Compound  Theory  Remark  Predicted Tauc gap [eV]
non-crystalline Si0.73Al0.19Ca0.08O1.82  ML-r2SCAN with HSE06's shift  a learned potential made the glass; this method failed a lab check  7.0
non-crystalline Ba0.64Pb0.36O  ML-r2SCAN with HSE06's shift  a learned potential made the glass; this method failed a lab check  2.7
non-crystalline S0.53Te0.44Ag0.03  ML-r2SCAN with HSE06's shift  a learned potential made the glass; this method failed a lab check  0.7
non-crystalline Nb0.33Ge0.27Te0.25As0.15  ML-r2SCAN with HSE06's shift  a learned potential made the glass; this method failed a lab check  1.6
non-crystalline Mg0.83Nb0.17O1.26  ML-r2SCAN with HSE06's shift  a learned potential made the glass; this method failed a lab check  4.5
non-crystalline Hf0.62Al0.23Sc0.15O1.81  ML-r2SCAN with HSE06's shift  a learned potential made the glass; this method failed a lab check  5.6
non-crystalline Ta0.58Sc0.42O2.08  ML-r2SCAN with HSE06's shift  a learned potential made the glass; this method failed a lab check  4.8
amorphous W72Zn19La9 oxide  ML-r2SCAN with HSE06's shift  a learned potential made the glass; this method failed a lab check  4.2
non-crystalline Sn0.72Hf0.28O2  ML-r2SCAN with HSE06's shift  a learned potential made the glass; this method failed a lab check  3.0
non-crystalline Hf0.7Al0.15La0.1Zr0.05O1.88  ML-r2SCAN with HSE06's shift  a learned potential made the glass; this method failed a lab check  5.5
non-crystalline Sn0.39In0.29Al0.23Zn0.09O1.65  ML-r2SCAN with HSE06's shift  a learned potential made the glass; this method failed a lab check  2.6
non-crystalline lanthanum boron oxynitride (B/(La+B) = 0.49, N/(N+O) = 0.5)  ML-r2SCAN with HSE06's shift  a learned potential made the glass; this method failed a lab check  3.6